Properties predicted by machine learning (not simulated directly)

When TlGdPoS [R-3m] is calculated with ML-HSE06 hybrid DFT, the estimated band gap is 1.18 eV.
When V2BaCs2O7 [C2/m] is calculated with ML-HSE06 hybrid DFT, the estimated band gap is 5.14 eV.
We ran ML-HSE06 hybrid DFT on Cs2HfSe2SO12 [Pnc2] and found that its estimated band gap is 5.85 eV.
We ran ML-HSE06 hybrid DFT on Tb2Au2S7 [P-1] (remark: 4f levels left out) and found that its estimated band gap is 1.58 eV.
When V2BiSe2 [P-3m1] is calculated with ML-HSE06 hybrid DFT, the estimated band gap is 0.00 eV.
We ran ML-HSE06 hybrid DFT on AlCuRb2P2 [Ibam] and found that its estimated band gap is 1.54 eV.
When AgSr2AsS [P63/mmc] is calculated with ML-HSE06 hybrid DFT, the estimated band gap is 1.12 eV.
When Cu5TeS3 [P21] is calculated with ML-HSE06 hybrid DFT, the estimated band gap is 0.00 eV.